- CuS (0001) with a Pt (110) overlayer: ML-r²SCAN+rVV10 (remark: this method failed a lab check) work of separation (WoS) 2.5 J m⁻²